# Surrogate-model predictions for known or invented materials (not simulated directly)

According to ML-r²SCAN+rVV10, monolayer ZrSe2 in contact with Cu3Au(111) has an unrelaxed W_sep of 0.89 J/m^2.

At the ML-r²SCAN+rVV10 level, monolayer TiS3 in contact with Ca2N shows an unrelaxed W_sep of 2.91 J/m^2.

At the ML-r²SCAN+rVV10 level, monolayer BiOI in contact with Os(10-10) shows an unrelaxed W_sep of 0.83 J/m^2.

At the ML-r²SCAN+rVV10 level, monolayer WSSe (Se side down) on Sn(100) shows an unrelaxed W_sep of 0.39 J/m^2.

According to ML-r²SCAN+rVV10, monolayer phosphorene in contact with As(01-12) has an unrelaxed W_sep of 0.39 J/m^2.

According to ML-r²SCAN+rVV10, monolayer MoTe2 in contact with Zn(0001) has an unrelaxed W_sep of 0.47 J/m^2.

According to ML-r²SCAN+rVV10, monolayer GaS in contact with Ru(10-10) has an unrelaxed W_sep of 1.39 J/m^2.

According to ML-r²SCAN+rVV10, monolayer WSi2N4 in contact with HfSiS has an unrelaxed W_sep of 0.32 J/m^2.

At the ML-r²SCAN+rVV10 level, monolayer SnSe2 in contact with Tl(0001) shows an unrelaxed W_sep of 0.75 J/m^2.

According to ML-r²SCAN+rVV10, monolayer PdS2 in contact with As(0001) has an unrelaxed W_sep of 0.28 J/m^2.

At the ML-r²SCAN+rVV10 level, monolayer GeS in contact with Ru(10-11) shows an unrelaxed W_sep of 3.54 J/m^2.

At the ML-r²SCAN+rVV10 level, monolayer ZrS2 in contact with Ta2Se shows an unrelaxed W_sep of 0.43 J/m^2.

According to ML-r²SCAN+rVV10, monolayer α-In2Se3 (octahedral In down) on Ti2CCl2 has an unrelaxed W_sep of 0.24 J/m^2.

According to ML-r²SCAN+rVV10, monolayer ZrS2 in contact with CoSi2(111) has an unrelaxed W_sep of 0.63 J/m^2.

At the ML-r²SCAN+rVV10 level, monolayer PtSe2 in contact with ZrSiTe shows an unrelaxed W_sep of 0.27 J/m^2.

At the ML-r²SCAN+rVV10 level, monolayer α-In2Se3 (tetrahedral In down) in contact with Re(0001) shows an unrelaxed W_sep of 3.04 J/m^2.

According to ML-r²SCAN+rVV10, monolayer GeSe in contact with IrTe2 has an unrelaxed W_sep of 0.40 J/m^2.

According to ML-r²SCAN+rVV10, monolayer MoS2 in contact with ZrSiS has an unrelaxed W_sep of 0.30 J/m^2.

At the ML-r²SCAN+rVV10 level, monolayer SnSe2 in contact with Ru(10-11) shows an unrelaxed W_sep of 6.02 J/m^2.

At the ML-r²SCAN+rVV10 level, monolayer BiOBr in contact with Ta(110) shows an unrelaxed W_sep of 0.65 J/m^2.

According to ML-r²SCAN+rVV10, monolayer h-BN in contact with In(101) has an unrelaxed W_sep of 0.30 J/m^2.

At the ML-r²SCAN+rVV10 level, monolayer WSSe (Se side down) in contact with Rh(111) shows an unrelaxed W_sep of 1.23 J/m^2.

At the ML-r²SCAN+rVV10 level, monolayer α-In2Se3 (octahedral In down) in contact with HfTe2 shows an unrelaxed W_sep of 0.29 J/m^2.

At the ML-r²SCAN+rVV10 level, monolayer GeS in contact with RuO2(110) shows an unrelaxed W_sep of 2.06 J/m^2.

According to ML-r²SCAN+rVV10, monolayer HfSe2 in contact with Pd(110) has an unrelaxed W_sep of 1.41 J/m^2.

At the ML-r²SCAN+rVV10 level, monolayer MoTe2 on Pb(100) shows an unrelaxed W_sep of 0.38 J/m^2.

According to ML-r²SCAN+rVV10, monolayer GaS in contact with RhTe2 has an unrelaxed W_sep of 0.24 J/m^2.

According to ML-r²SCAN+rVV10, monolayer Sb2Te3 in contact with Fe(110) has an unrelaxed W_sep of 2.26 J/m^2.

According to ML-r²SCAN+rVV10, monolayer α-In2Se3 (octahedral In down) on As(01-12) has an unrelaxed W_sep of 0.35 J/m^2.

At the ML-r²SCAN+rVV10 level, monolayer PtSe2 in contact with TiN(100) shows an unrelaxed W_sep of 1.02 J/m^2.

At the ML-r²SCAN+rVV10 level, monolayer MoSSe (S side down) in contact with Ca2N shows an unrelaxed W_sep of 1.81 J/m^2.

At the ML-r²SCAN+rVV10 level, monolayer ZrS2 in contact with TiS2 shows an unrelaxed W_sep of 0.25 J/m^2.